Estimates for ideal, clean interfaces

a film of Mo$_3$Si (100) (Pm-3n) on Au (110) (Fm-3m) was studied in surrogate r2SCAN+rVV10, where its interfacial work of separation equals 3.36 J/m2.
Within surrogate r2SCAN+rVV10, a film of SrAg$_5$ (0001) (P6/mmm) on BeTe (110) (F-43m) (remark: this method failed a lab check: work of separation) is found to have an interfacial work of separation of 0.89 J/m2.
Within surrogate r2SCAN+rVV10, P21/c Co2Al9(001) on F-43m LuNiSb(110) (remark: this method failed a lab check: work of separation) is found to have an interfacial work of separation of 2.4 J/m2.
Within surrogate r2SCAN+rVV10, a film of Ti$_9$Se$_2$ (010) (Pbam) on Ge (111) (Fd-3m) (remark: this method failed a lab check: work of separation) is found to have an interfacial work of separation of 1.81 J/m2.
Within surrogate r2SCAN+rVV10, a film of WSi$_2$ (001) (I4/mmm) on MnPd (001) (P4/mmm) is found to have an interfacial work of separation of 3.69 J/m2.
a film of PtO$_2$ (010) (Pnnm) on PrScO$_3$ (100) (Pnma) was studied in surrogate r2SCAN+rVV10, where its interfacial work of separation equals 2.79 J/m2.
a film of VTc (111) (Pm-3m) on NbN (10-11) (P-6m2) was studied in surrogate r2SCAN+rVV10, where its interfacial work of separation equals 4.77 J/m2.
Al3Sc(111) on Al-ended AlB2(0001) (aluminium diboride structure) was studied in surrogate r2SCAN+rVV10 (remark: this method has passed no lab check, and failed one on pairs that react), where its interfacial work of separation equals 2.24 J/m2.
a film of Ir (110) (Fm-3m) on Cu$_2$GeSe$_3$ (010) (Cc) was studied in surrogate r2SCAN+rVV10 (remark: this method failed a lab check: work of separation), where its interfacial work of separation equals 3.21 J/m2.
Within surrogate r2SCAN+rVV10, a film of Ag (100) (Fm-3m) on LiCl (100) (Fm-3m) (remark: this method failed a lab check: work of separation) is found to have an interfacial work of separation of 0.4 J/m2.
F-43m ZnS(110) on Fm-3m CsF(100) was studied in surrogate r2SCAN+rVV10, where its interfacial work of separation equals 0.23 J/m2.
Within surrogate r2SCAN+rVV10, a film of TiGe$_2$ (111) (Fddd) on K$_2$O (111) (Fm-3m) (remark: this method failed a lab check: work of separation) is found to have an interfacial work of separation of 0.57 J/m2.